Surrogate-model predictions

P4₂/mnm IrO₂(100)/I-42d CuInTe₂(110) interface by estimated r2SCAN+rVV10 (remark: this method failed a lab check: work of separation) -> interfacial work of separation 1.5 J m⁻²
Pm-3m TbHg(111) on R-3c Ga2O3(10-11) by estimated r2SCAN+rVV10 (remark: this method failed a lab check: work of separation) -> interfacial work of separation 3.3 J m⁻²
R3m GeTe(11-20)/P6₃/mmc Na₃P(10-10) interface by estimated r2SCAN+rVV10 -> interfacial work of separation 0.7 J m⁻²
I4/mcm Hf₂Ge(112)/P6₃/mmc Nb₄AlC₃(0001) interface by estimated r2SCAN+rVV10 -> interfacial work of separation 4.1 J m⁻²
Cmcm YGe(111) on R3m GeTe(11-20) by estimated r2SCAN+rVV10 (remark: this method failed a lab check: work of separation) -> interfacial work of separation 1.1 J m⁻²
Pnma Cr₃C₂(001)/Fm-3m SnTe(100) interface by estimated r2SCAN+rVV10 (remark: this method failed a lab check: work of separation) -> interfacial work of separation 2.2 J m⁻²
I4/mmm Pt2Si(100) on P4/nmm BaZrN2(001) by estimated r2SCAN+rVV10 (remark: this method failed a lab check: work of separation) -> interfacial work of separation 1.2 J m⁻²
Fm-3m Ni(100)/P-31c Ti₆O(10-10) interface by estimated r2SCAN+rVV10 -> interfacial work of separation 5 J m⁻²
P3₁21 IrGe₄(10-10)/I4/mmm TaNi₂(001) interface by estimated r2SCAN+rVV10 -> interfacial work of separation 3.3 J m⁻²
Pca21 HfO2(100) on Fm-3m SrO(100) by estimated r2SCAN+rVV10 -> interfacial work of separation 1.6 J m⁻²
Rh(111)–Si₃N₄(10−10) (β-silicon nitride type) interface by estimated r2SCAN+rVV10 (remark: this method failed its lab check) -> interfacial work of separation 2.8 J m⁻²
Pm-3m Ni₃Si(111)/Pnma Co₂Si(101) interface by estimated r2SCAN+rVV10 -> interfacial work of separation 4.5 J m⁻²
R-3m SrSn₂As₂(0001)/Fm-3m CoSi₂(111) interface by estimated r2SCAN+rVV10 -> interfacial work of separation 1 J m⁻²
Fm-3m RbBr(100)/I4/mcm TlInTe₂(110) interface by estimated r2SCAN+rVV10 -> interfacial work of separation 0.2 J m⁻²
Imm2 SrSi₆N₈(010)/R-3m RbDyO₂(10-14) interface by estimated r2SCAN+rVV10 -> interfacial work of separation 1.4 J m⁻²
Pm-3m VRh₃(100)/Fd-3m MgIn₂S₄(100) interface by estimated r2SCAN+rVV10 (remark: this method failed a lab check: work of separation) -> interfacial work of separation 2.4 J m⁻²
Pm-3n Nb₃Pt(110)/R-3m MoB₂(01-12) interface by estimated r2SCAN+rVV10 -> interfacial work of separation 5.3 J m⁻²
C2/c BiVO₄(010)/P4/nmm WO₃(001) interface by estimated r2SCAN+rVV10 -> interfacial work of separation 0.5 J m⁻²
I4/mcm Ta₂B(101)/P6₃/mmc Er(0001) interface by estimated r2SCAN+rVV10 -> interfacial work of separation 3.5 J m⁻²
I4₁/amd Sn(110)/Pnnm PtGe₂(010) interface by estimated r2SCAN+rVV10 -> interfacial work of separation 1.6 J m⁻²
Pm-3m ScRh₃(110)/P6₃/mmc Co(10-10) interface by estimated r2SCAN+rVV10 -> interfacial work of separation 4.5 J m⁻²
Fm-3m Ag(111) on Fd-3m ZnGa2O4(111) by estimated r2SCAN+rVV10 (remark: this method failed a lab check: work of separation) -> interfacial work of separation 1.8 J m⁻²
Fm-3m LaMg₃(100)/Fd-3m ZrMo₂(100) interface by estimated r2SCAN+rVV10 -> interfacial work of separation 2.9 J m⁻²
P6/mmm VB2(10-12) on Pm-3m HfIr3(100) by estimated r2SCAN+rVV10 -> interfacial work of separation 5.5 J m⁻²
P6₄22 TaSi₂(0001)/Fm-3m Co₂MnSi(111) interface by estimated r2SCAN+rVV10 -> interfacial work of separation 4.5 J m⁻²
Fm-3m ErSb(100) on P42/mnm MgF2(100) by estimated r2SCAN+rVV10 (remark: this method failed a lab check: work of separation) -> interfacial work of separation 0.5 J m⁻²
Pm-3m Ni₃Si(110)/P6₃/mmc Be(10-10) interface by estimated r2SCAN+rVV10 -> interfacial work of separation 5.5 J m⁻²
I-43d Cu₁₅Si₄(100)/Pm-3m LaPb₃(100) interface by estimated r2SCAN+rVV10 -> interfacial work of separation 2.1 J m⁻²
Cd(0001)–fluorite-structured CeO₂(111) interface by estimated r2SCAN+rVV10 (remark: this method failed a lab check: a work of adhesion's change between two substrates) -> interfacial work of separation 0.8 J m⁻²
P6₃/mmc MgMoN₂(0001)/I4/mmm SrO₂(001) interface by estimated r2SCAN+rVV10 -> interfacial work of separation 2.7 J m⁻²
Pm-3m MgAu(110) on P-6m2 MoP(10-10) by estimated r2SCAN+rVV10 -> interfacial work of separation 2.1 J m⁻²
Im-3m V(100)/Fd-3m LuRh₂(111) interface by estimated r2SCAN+rVV10 -> interfacial work of separation 5.1 J m⁻²